Estimated by a model fitted to DFT

Q: What does ML-estimated r2SCAN+rVV10 give for La(001) on NbN(001) (rock salt structure) (remark: this method has passed no lab check, and failed one on pairs that react)?
A: The ideal work of separation (W_sep) is 1.98 J m⁻².

Task: estimate the ML-estimated r2SCAN+rVV10 result for Fd-3m La2Hf2O7(110) on Fm-3m KF(100).
Answer: separation work 0.65 J m⁻²

Task: estimate the ML-estimated r2SCAN+rVV10 result for a tetragonal V8N(100)/trigonal Te(10-10) junction (remark: this method failed a lab check: work of separation).
Answer: separation work 3.21 J m⁻²

Task: estimate the ML-estimated r2SCAN+rVV10 result for a tetragonal Tb2O2Te(101)/rhombohedral Bi2Te3(0001) junction.
Answer: separation work 0.41 J m⁻²

Q: What does ML-estimated r2SCAN+rVV10 give for a L12 ScRh3(110)/cubic HfC(100) junction?
A: The separation work is 3.18 J m⁻².

Q: What does ML-estimated r2SCAN+rVV10 give for an A15 Nb3Au(100)/orthorhombic TiSi(110) junction?
A: The separation work is 3.79 J m⁻².

Task: estimate the ML-estimated r2SCAN+rVV10 result for an orthorhombic CuSe2(001)/trigonal Ti3O(10-10) junction.
Answer: separation work 3.95 J m⁻²

Task: estimate the ML-estimated r2SCAN+rVV10 result for Fddd BaAu2P4(001) on Pnnm OsSb2(010).
Answer: separation work 1.36 J m⁻²

Task: estimate the ML-estimated r2SCAN+rVV10 result for a rhombohedral HgIn(10-14)/cubic TiC(100) junction.
Answer: separation work 1.26 J m⁻²

Q: What does ML-estimated r2SCAN+rVV10 give for the Li(110)–WSi2(110) interface (remark: this method has passed no lab check, and failed one on pairs that react)?
A: The ideal work of separation (W_sep) is 1.98 J m⁻².

Task: estimate the ML-estimated r2SCAN+rVV10 result for a cubic Laves phase YPt2(110)/orthorhombic Ru2Si(001) junction.
Answer: separation work 3.85 J m⁻²

Q: What does ML-estimated r2SCAN+rVV10 give for Pm-3m Pd3Sn(110) on P63mc InN(11-20) (remark: this method failed a lab check: work of separation)?
A: The separation work is 2.09 J m⁻².